Machine-learning estimates, not calculations

1. Ge, substitutional Sb atom complexed with a vanadium interstitial: estimated HSE06 hybrid DFT (remark: shallow levels aren't counted) ε(+/0) − E_v 0.63 eV
2. diamond cubic Si, nearest-neighbour configuration of Cl occupying one Si site and one Au atom in place of a host Si atom: ML-estimated HSE06 fixed-charge binding energy for Au_Si(-1) + Cl_Si(0) → Au_Si–Cl_Si(-1) 2.29 eV
3. zinc-blende GaAs, substitutional Cl on the As site as a nearest neighbour of the Sn-on-Ga substitution: estimated HSE06 neutral complex dissociation energy 0.64 eV
4. 4H-SiC, single C interstitial directly beside Bi occupying one Si site: ML-HSE06 (remark: shallow levels aren't counted) E_C − ε(0/-1) 1.27 eV
5. β-Ga2O3 (C2/m), Si_O substitution next to a Ti_Ga substitution: estimated HSE06 (remark: shallow levels aren't counted) ε(+5/+3) − E_V 1.8 eV
6. m-ZrO2, Mg_Zr-Y_Zr pair: surrogate HSE06 (remark: shallow levels aren't counted) thermodynamic charge transition level (+1/0) from the valence band 0.62 eV
7. baddeleyite-type HfO2, vacant Hf site beside N on the O site: surrogate HSE06 (remark: shallow levels aren't counted) position of the +4/+3 level above the VBM 0.27 eV
8. wurtzite AlN, nearest-neighbor pair of Cd on the Al site and C replacing a N atom: ML-estimated HSE06 (remark: shallow levels aren't counted) ε(0/-1) measured down from the conduction band edge 4.17 eV
9. ZB InP, Fe at an interstitial site immediately neighbouring an extra Na atom between lattice sites: ML-predicted HSE06 binding energy for E_F pinned at the valence band's top -0.4 eV
10. Hf0.5Zr0.5O2 in hafnia's polar orthorhombic form, with Hf and Zr in alternate (001) planes, nearest-neighbor pair of an extra, interstitial Zr atom and interstitial O: estimated HSE06 binding energy (positive if they attract) (O_i(0) + Zr_i(+4) → O_i–Zr_i(+4)) 0.39 eV
11. BAs (F-43m), migration of interstitial Mo, zinc-blende, charge +2: surrogate r2SCAN kinetic barrier to long-range diffusion 2.47 eV
12. α-Al2O3, Al substituting for O next to C substituting for Al: ML-estimated HSE06 reaction energy gain for Al_O(+5) + C_Al(+1) → Al_O–C_Al(+6) 1.24 eV
13. zinc-blende CdTe (F-43m), single Na atom replacing Cd directly beside the C-on-Te substitution: ML-estimated HSE06 (remark: shallow levels aren't counted) position of the +1/-1 level above the VBM 0.31 eV
14. cubic BN, Nb_B substitution paired with a N vacancy: ML-predicted HSE06 (remark: shallow levels aren't counted) +2/+1 charge-state transition energy above the VBM 2.14 eV
15. InGaZnO4 (P2/m), complex of the Fe_i defect and the Sc-on-In substitution at nearest-neighbour separation, an ordered alloy: ML-predicted HSE06 (remark: shallow levels aren't counted) (+4/+3) level measured from the valence band maximum 0.1 eV
16. α-quartz SiO2 (P3221), N substituting for O paired with a Be_i interstitial: estimated HSE06 binding energy for N_O(-1) + Be_i(+2) → N_O–Be_i(+1) 4.05 eV